Properties predicted by machine learning for materials that may not exist (not calculations)

When CuTi₂B₃ in Cmcm is calculated with ML-r2SCAN, the average elastic wave velocity v_m is 6.25 km s⁻¹.

When ScLaOSe₂ in C2/m is calculated with ML-r2SCAN, the average elastic wave velocity v_m is 3.06 km s⁻¹.

When Ti2Ir2PdAuAl2 in P-4m2 is calculated with ML-r2SCAN, the average elastic wave velocity v_m is 2.06 km s⁻¹.

We ran ML-r2SCAN+U on Mo₃Fe₃KH₆S₂O₂₃ in I4̄ and found that its average elastic wave velocity v_m is 3.30 km s⁻¹.

We ran ML-r2SCAN on Mo₂NaK₃O₈ in C2/c and found that its average elastic wave velocity v_m is 2.52 km s⁻¹.

We ran ML-r2SCAN+rVV10 on Dy₄Li₃RbTe₈ in P2₁ and found that its average elastic wave velocity v_m is 1.97 km s⁻¹.

When Sc4ZrNi5 in P4/mmm is calculated with ML-r2SCAN, the average elastic wave velocity v_m is 3.15 km s⁻¹.

We ran ML-r2SCAN on MgRh3Si7 in R-3c and found that its average elastic wave velocity v_m is 4.17 km s⁻¹.

When S₁₀H₁₄Br₂ClN in P1̄ is calculated with ML-r2SCAN+rVV10, the average elastic wave velocity v_m is 1.76 km s⁻¹.

When Bi₂SmO₄Br in P4/mmm is calculated with ML-r2SCAN, the average elastic wave velocity v_m is 2.43 km s⁻¹.

When Cs2NaAlAs2 in Ibam is calculated with ML-r2SCAN+rVV10, the average elastic wave velocity v_m is 1.96 km s⁻¹.

We ran ML-r2SCAN on CuAu₂Ca₄Ge₅ in C2/m and found that its average elastic wave velocity v_m is 2.76 km s⁻¹.